Machine-learning estimates, not calculations

Cu on Hf's site next to Sc on Hf's site in HfO2 [Pca21] was studied in estimated HSE06, where its binding energy (positive if they attract) (Cu_Hf(+1) + Sc_Hf(+1) → Cu_Hf–Sc_Hf(+2)) equals 0.84 eV. Within ML-estimated HSE06, Si substituting for Al neighboring C substituting for O (Si<sub>Al</sub>–C<sub>O</sub>) in theta-Al<sub>2</sub>O<sub>3</sub> is found to have a binding energy (positive if they attract) (Fermi level at the conduction band's bottom) of 1.38 eV. La on In's site next to Te on O's site in InGaZnO4 [P2/m] (an ordered alloy) was studied in ML-estimated HSE06, where its binding energy (positive if they attract) (La_In(0) + Te_O(+2) → La_In–Te_O(+2)) equals 0.45 eV. Within ML-predicted HSE06, interstitial Cl neighboring a substitutional Zn dopant (Cl<sub>i</sub>–Zn<sub>Si</sub>) in diamond cubic Si [Fd-3m] is found to have a binding energy (positive if they attract) (Zn_Si(-2) + Cl_i(+1) → Zn_Si–Cl_i(-1)) of 1.51 eV. Within surrogate HSE06, Zn on B's site next to interstitial Cr in BN [F-43m] is found to have a binding energy (positive if they attract) (Fermi level at the valence band's top) of 1.42 eV. Within surrogate HSE06, As on N's site next to interstitial Li in beta-Si3N4 [P63/m] is found to have a binding energy (positive if they attract) (As_N(0) + Li_i(+1) → As_N–Li_i(+1)) of 0.25 eV. Interstitial Cl neighboring Cu substituting for Ga (Cl<sub>i</sub>–Cu<sub>Ga</sub>) in ZB GaAs was studied in surrogate HSE06, where its binding energy (positive if they attract) (Cu_Ga(-1) + Cl_i(+1) → Cu_Ga–Cl_i(0)) equals 0.87 eV. Within ML-HSE06, a vacancy on the S sublattice neighboring Be substituting for Mo (V<sub>S</sub>–Be<sub>Mo</sub>) in molybdenite (MoS<sub>2</sub>) [P6<sub>3</sub>/mmc] is found to have a binding energy (positive if they attract) (Fermi level at the conduction band's bottom) of -0.02 eV. Within ML-estimated HSE06, Li substituting for Ga neighboring Hf substituting for Ga (Li<sub>Ga</sub>–Hf<sub>Ga</sub>) in wurtzite GaN [P6<sub>3</sub>mc] is found to have a binding energy (positive if they attract) (Hf_Ga(+1) + Li_Ga(0) → Hf_Ga–Li_Ga(+1)) of 0.29 eV. Within ML-estimated HSE06, In substituting for Si neighboring F substituting for Si (In<sub>Si</sub>–F<sub>Si</sub>) in 4H-SiC [P6<sub>3</sub>mc] is found to have a binding energy (positive if they attract) (F_Si(+1) + In_Si(-1) → F_Si–In_Si(0)) of 1.14 eV.